Surrogate-model predictions

When Sn(100) on TaSi2(0001) (C40 structure) is calculated with ML-predicted r2SCAN+rVV10 (remark: this method has passed no lab check, and failed one on pairs that react), the interfacial cleavage energy is 1.84 J/m2. We ran ML-predicted r2SCAN+rVV10 on a film of tetragonal CuAl2(110) on hexagonal Ti3Al(10-10) and found that its work of separation (WoS) is 3.35 J/m2. When a film of hexagonal RhTe(10-11) on orthorhombic BaZnOS(001) is calculated with ML-predicted r2SCAN+rVV10 (remark: this method failed a lab check: work of separation), the work of separation (WoS) is 0.91 J/m2. When a film of tetragonal ZrAl3(001) on tetragonal KrF2(101) is calculated with ML-predicted r2SCAN+rVV10 (remark: this method failed a lab check: work of separation), the work of separation (WoS) is 5.93 J/m2. When a film of hexagonal CdS(0001)A on rhombohedral NaYS2(0001) is calculated with ML-predicted r2SCAN+rVV10, the work of separation (WoS) is 0.71 J/m2. We ran ML-predicted r2SCAN+rVV10 on a film of hexagonal Ti2AlC(0001) on cubic GaSb(110) (remark: this method failed a lab check: work of separation) and found that its work of separation (WoS) is 2.8 J/m2. We ran ML-predicted r2SCAN+rVV10 on a film of orthorhombic CoGe2(201) on hexagonal ZnO(11-20) (remark: this method failed a lab check: work of separation) and found that its work of separation (WoS) is 1.21 J/m2. We ran ML-predicted r2SCAN+rVV10 on Cu(001) on TiSi(001) (FeB structure) (remark: this method has passed no lab check, and failed one on pairs that react) and found that its interfacial cleavage energy is 2.92 J/m2. We ran ML-predicted r2SCAN+rVV10 on a film of hexagonal MoP(0001) on cubic YPt2(111) and found that its work of separation (WoS) is 4.32 J/m2. We ran ML-predicted r2SCAN+rVV10 on Au(111) on Pd2Si(10−11) (Fe2P structure) (remark: this method has passed no lab check, and failed one on pairs that react) and found that its interfacial cleavage energy is 2.27 J/m2. We ran ML-predicted r2SCAN+rVV10 on a film of cubic Th(100) on tetragonal V3S(101) and found that its work of separation (WoS) is 2.97 J/m2. We ran ML-predicted r2SCAN+rVV10 on a film of cubic Ag(100) on cubic Cs(111) and found that its work of separation (WoS) is 0.69 J/m2. We ran ML-predicted r2SCAN+rVV10 on a film of cubic ScRh3(111) on cubic SrMnO3(111) (remark: this method failed a lab check: work of separation) and found that its work of separation (WoS) is 2.8 J/m2. We ran ML-predicted r2SCAN+rVV10 on a film of tetragonal WSi2(001) on orthorhombic ScAlN2(010) [wurtzite (10-10)] (remark: this method failed a lab check: work of separation) and found that its work of separation (WoS) is 2.62 J/m2. When a film of cubic TaC(100) on tetragonal NbRu(101) is calculated with ML-predicted r2SCAN+rVV10, the work of separation (WoS) is 3.63 J/m2. We ran ML-predicted r2SCAN+rVV10 on a film of cubic ZrRh3(111) on cubic NdMg2(111) and found that its work of separation (WoS) is 3.24 J/m2. When Be(0001) bonded to HfN(110) is calculated with ML-predicted r2SCAN+rVV10 (remark: this method has passed no lab check, and failed one on pairs that react), the interfacial cleavage energy is 2.89 J/m2. When a film of cubic Bi4Si3O12(110) on rhombohedral ZnTiO3(10-14) is calculated with ML-predicted r2SCAN+rVV10, the work of separation (WoS) is 0.93 J/m2. When a film of orthorhombic Ir3Si4(100) on tetragonal ZrO2(001) is calculated with ML-predicted r2SCAN+rVV10 (remark: this method failed a lab check: work of separation), the work of separation (WoS) is 1.79 J/m2. We ran ML-predicted r2SCAN+rVV10 on Cmc21 Mg2PN3(100) on F-43m CdSe(110) and found that its work of separation (WoS) is 0.6 J/m2. When a film of rhombohedral BaSnF6(01-12) on tetragonal AgLaOS(102) is calculated with ML-predicted r2SCAN+rVV10, the work of separation (WoS) is 0.59 J/m2. We ran ML-predicted r2SCAN+rVV10 on a film of orthorhombic ScSi(010) on tetragonal PdHg(111) and found that its work of separation (WoS) is 2.99 J/m2. We ran ML-predicted r2SCAN+rVV10 on Zn(0001) bonded to diamond-type C(001) (remark: this method failed its lab check) and found that its interfacial cleavage energy is 1.61 J/m2. When a film of monoclinic Ni3Sn4(001) on rhombohedral TlSbTe2(01-12) is calculated with ML-predicted r2SCAN+rVV10 (remark: this method failed a lab check: work of separation), the work of separation (WoS) is 0.94 J/m2.